ML estimates for materials that may not exist (not simulated directly)

[ML-r2SCAN+rVV10 with HSE06 band edges] tetragonal tin dioxide (100) covered by cubic ScPdSb(110): valence-band offset (ScPdSb minus SnO2) = 3.59 eV